Machine-learning estimates for real and hypothetical materials (not calculations).

Calculations on monolayer HfSe2 on In(001) with ML-r²SCAN+rVV10 yield an energy per unit area to separate the interface into unrelaxed slabs of 0.43 J/m2. With ML-r²SCAN+rVV10, we obtain for GaS monolayer/PdBi2 an energy per unit area to separate the interface into unrelaxed slabs of 0.25 J/m2. With ML-r²SCAN+rVV10, we obtain for GaTe monolayer/TiS2 an energy per unit area to separate the interface into unrelaxed slabs of 0.24 J/m2. Calculations on MoSi2N4 monolayer/Ta(110) with ML-r²SCAN+rVV10 yield an energy per unit area to separate the interface into unrelaxed slabs of 0.35 J/m2. With ML-r²SCAN+rVV10, we obtain for monolayer GaSe on NbS2 an energy per unit area to separate the interface into unrelaxed slabs of 0.27 J/m2. Calculations on PbI2 monolayer/TiN(100) with ML-r²SCAN+rVV10 yield an energy per unit area to separate the interface into unrelaxed slabs of 0.40 J/m2. With ML-r²SCAN+rVV10, we obtain for monolayer Bi2Se3 on Sb(0001) an energy per unit area to separate the interface into unrelaxed slabs of 0.29 J/m2. Calculations on BiOI monolayer/RhTe2 with ML-r²SCAN+rVV10 yield an energy per unit area to separate the interface into unrelaxed slabs of 0.24 J/m2. Calculations on Bi2Te3 monolayer/Td-WTe2 with ML-r²SCAN+rVV10 yield an energy per unit area to separate the interface into unrelaxed slabs of 0.25 J/m2. With ML-r²SCAN+rVV10, we obtain for monolayer WSSe (S side down) on Al(111) an energy per unit area to separate the interface into unrelaxed slabs of 0.39 J/m2. With ML-r²SCAN+rVV10, we obtain for phosphorene monolayer/RuO2(110) an energy per unit area to separate the interface into unrelaxed slabs of 2.14 J/m2. With ML-r²SCAN+rVV10, we obtain for MoTe2 monolayer/IrO2(110) an energy per unit area to separate the interface into unrelaxed slabs of 0.55 J/m2. Calculations on monolayer phosphorene on Rh(100) with ML-r²SCAN+rVV10 yield an energy per unit area to separate the interface into unrelaxed slabs of 4.76 J/m2. Calculations on monolayer SnO on ZrSiTe with ML-r²SCAN+rVV10 yield an energy per unit area to separate the interface into unrelaxed slabs of 0.39 J/m2. Calculations on BiOCl monolayer/TaN(100) with ML-r²SCAN+rVV10 yield an energy per unit area to separate the interface into unrelaxed slabs of 1.20 J/m2. With ML-r²SCAN+rVV10, we obtain for monolayer WSSe (Se side down) on TiTe2 an energy per unit area to separate the interface into unrelaxed slabs of 0.28 J/m2. Calculations on α-In2Se3 monolayer (octahedral In down)/graphite with ML-r²SCAN+rVV10 yield an energy per unit area to separate the interface into unrelaxed slabs of 0.32 J/m2. With ML-r²SCAN+rVV10, we obtain for SnS monolayer/V(110) an energy per unit area to separate the interface into unrelaxed slabs of 4.72 J/m2. Calculations on WSSe monolayer (S side down)/Au(110) with ML-r²SCAN+rVV10 yield an energy per unit area to separate the interface into unrelaxed slabs of 0.76 J/m2. With ML-r²SCAN+rVV10, we obtain for monolayer BiOI on NiSi2(111) an energy per unit area to separate the interface into unrelaxed slabs of 0.28 J/m2. With ML-r²SCAN+rVV10, we obtain for SnSe2 monolayer/TaN(110) an energy per unit area to separate the interface into unrelaxed slabs of 5.54 J/m2. With ML-r²SCAN+rVV10, we obtain for α-In2Se3 monolayer (octahedral In down)/Ni(111) an energy per unit area to separate the interface into unrelaxed slabs of 1.91 J/m2. Calculations on GaTe monolayer/AuIn2(111) with ML-r²SCAN+rVV10 yield an energy per unit area to separate the interface into unrelaxed slabs of 0.33 J/m2. With ML-r²SCAN+rVV10, we obtain for α-In2Se3 monolayer (tetrahedral In down)/TiS2 an energy per unit area to separate the interface into unrelaxed slabs of 0.24 J/m2. Calculations on PtS2 monolayer/Ga(010) with ML-r²SCAN+rVV10 yield an energy per unit area to separate the interface into unrelaxed slabs of 0.90 J/m2. With ML-r²SCAN+rVV10, we obtain for PdSe2 monolayer/Mo(111) an energy per unit area to separate the interface into unrelaxed slabs of 5.21 J/m2. Calculations on GeS monolayer/Cr(110) with ML-r²SCAN+rVV10 yield an energy per unit area to separate the interface into unrelaxed slabs of 4.61 J/m2. With ML-r²SCAN+rVV10, we obtain for monolayer HfS2 on Ru(11-20) an energy per unit area to separate the interface into unrelaxed slabs of 2.78 J/m2. With ML-r²SCAN+rVV10, we obtain for SnS monolayer/Rh(110) an energy per unit area to separate the interface into unrelaxed slabs of 3.75 J/m2. With ML-r²SCAN+rVV10, we obtain for Sb2Te3 monolayer/CoSi2(110) an energy per unit area to separate the interface into unrelaxed slabs of 1.19 J/m2. With ML-r²SCAN+rVV10, we obtain for monolayer MoSSe (Se side down) on Td-WTe2 an energy per unit area to separate the interface into unrelaxed slabs of 0.26 J/m2.